Estimates from a network trained on simulations:

ML-r2SCAN predicts that Re$_{3}$Lu/a-SiO$_{2}$ (remark: a learned potential made the glass; this method failed a lab check) has an effective work function of 3.5 eV.
ML-r2SCAN gives tetragonal BaNi$_{2}$Nb$_{9}$ [I4$_{1}$/amd] an estimated band gap of 0.0 eV.